Predictions of a model fitted to DFT for possibly hypothetical materials

We ran ML-r2SCAN+rVV10 on a-In₁₀Sb₃₆Se₂₀Te₃₄ (remark: a learned potential made the glass) and found that its formation energy is -0.1 eV/atom. We ran ML-r2SCAN+rVV10 on a-Ge₆In₂₁Se₄₁Te₃₂ (remark: a learned potential made the glass) and found that its formation energy is -0.3 eV/atom. When a-La₀.₃₆Ba₀.₂₄Si₀.₂₄Ti₀.₁₆O₁.₅₈ is calculated with ML-r2SCAN+rVV10 (remark: a learned potential made the glass), the formation energy is -3.4 eV/atom. We ran ML-r2SCAN+rVV10 on a-Al₀.₈₃Y₀.₁₇OxNy (N/(N+O) = 0.3) (remark: a learned potential made the glass) and found that its formation energy is -2.7 eV/atom. We ran ML-r2SCAN+rVV10 on amorphous Sb13S27Se38Te22 (remark: a learned potential made the glass) and found that its formation energy is 0.0 eV/atom. We ran ML-r2SCAN+rVV10 on a-Hf₀.₄₈La₀.₂₄Ba₀.₂₁Al₀.₀₇O₁.₆₃₅ (remark: a learned potential made the glass) and found that its formation energy is -3.6 eV/atom. We ran ML-r2SCAN+rVV10 on a-Lu₀.₇₉Si₀.₂₁O₁.₆₀₅ (remark: a learned potential made the glass) and found that its formation energy is -3.6 eV/atom. We ran ML-r2SCAN+rVV10 on a-Al₀.₅Ta₀.₅OxNy (N/(N+O) = 0.28) (remark: a learned potential made the glass) and found that its formation energy is -2.6 eV/atom. We ran ML-r²SCAN on amorphous Al75P25 (remark: a learned potential made the glass) and found that its formation energy is -0.2 eV/atom. When a-Si₀.₇₅Al₀.₂₅OxNy (N/(N+O) = 0.66) is calculated with ML-r2SCAN+rVV10 (remark: a learned potential made the glass), the formation energy is -1.7 eV/atom. When amorphous Fe39B18Au33Mo10 is calculated with ML-r²SCAN (remark: a learned potential made the glass), the formation energy is 0.1 eV/atom. When amorphous Na58Ba27La12Co3 oxynitride with 50% N is calculated with ML-r2SCAN+rVV10 (remark: a learned potential made the glass), the formation energy is -1.4 eV/atom. We ran ML-r2SCAN+rVV10 on a-Ti₀.₆Nb₀.₂₈La₀.₀₈Zr₀.₀₄O₂.₁ (remark: a learned potential made the glass) and found that its formation energy is -3.2 eV/atom. We ran ML-r2SCAN+rVV10 on a-Zn₀.₄₄Zr₀.₄Ge₀.₁₆O₁.₅₆ (remark: a learned potential made the glass) and found that its formation energy is -2.6 eV/atom. When a-Ga₀.₅₇B₀.₂₂Y₀.₂₁O₁.₅ is calculated with ML-r2SCAN+rVV10 (remark: a learned potential made the glass), the formation energy is -2.5 eV/atom. We ran ML-r2SCAN+rVV10 on a-Al₀.₅₉Ba₀.₁₄Hf₀.₁₄Si₀.₁₃OxNy (N/(N+O) = 0.66) (remark: a learned potential made the glass) and found that its formation energy is -2.0 eV/atom.